Surrogate-model predictions for possibly hypothetical materials (not calculations)

We ran ML-r²SCAN+rVV10 with HSE06 band edges on P42/mnm SnO2(100) on R-3m NaN3(01-12) and found that its barrier height for electrons going from NaN3 to SnO2 is -3.72 eV.

When the I41/amd tantalum borate (100)/P-3m1 SrZn2As2 (0001) interface is calculated with ML-r²SCAN+rVV10 with HSE06 band edges, the barrier height for electrons going from SrZn2As2 to TaBO4 is -0.15 eV.

When the Fm-3m potassium hydride (100)/R-3m LiRhO2 (10-14) interface is calculated with ML-r²SCAN+rVV10 with HSE06 band edges, the barrier height for electrons going from LiRhO2 to KH is 0.10 eV.

When the Ibam silicon diselenide (100)/Fd-3m carbon (111) interface is calculated with ML-r²SCAN+rVV10 with HSE06 band edges, the barrier height for electrons going from C to SiSe2 is -2.32 eV.

When the Pbam calcium orthostannate (010)/Cmc21 bismuth metasilicate (100) interface is calculated with ML-r²SCAN+rVV10 with HSE06 band edges, the barrier height for electrons going from Bi2SiO5 to Ca2SnO4 is 0.38 eV.

When Fm-3m Xe(111) on R-3c Al2O3(11-23) is calculated with ML-r²SCAN+rVV10 with HSE06 band edges, the barrier height for electrons going from Al2O3 to Xe is -2.20 eV.

We ran ML-r²SCAN+rVV10 with HSE06 band edges on the Pbca zinc monoarsenide (001)/P63/mmc tungsten diselenide (0001) interface and found that its barrier height for electrons going from WSe2 to ZnAs is -0.07 eV.

We ran ML-r²SCAN+rVV10 with HSE06 band edges on the Fm-3m strontium fluoride (111)/Pnma dicalcium stannide (001) interface, coincidence cell 2 and found that its barrier height for electrons going from Ca2Sn to SrF2 is 1.01 eV.

We ran ML-r²SCAN+rVV10 with HSE06 band edges on the Pm-3m Ca3BiN (100)/Ia-3 scandium oxide (110) interface and found that its barrier height for electrons going from Sc2O3 to Ca3BiN is -0.52 eV.

When the F-43m aluminum phosphide (110)/Fm-3m xenon (111) interface is calculated with ML-r²SCAN+rVV10 with HSE06 band edges, the barrier height for electrons going from Xe to AlP is -2.86 eV.

We ran ML-r²SCAN+rVV10 with HSE06 band edges on the Cmc21 rubidium trisulfide (100)/P213 zirconium oxysulfide (110) interface and found that its barrier height for electrons going from ZrOS to Rb2S3 is 0.05 eV.

We ran ML-r²SCAN+rVV10 with HSE06 band edges on the I4/mcm potassium azide (112)/P42/mnm tin dioxide (100) interface and found that its barrier height for electrons going from SnO2 to KN3 is 4.10 eV.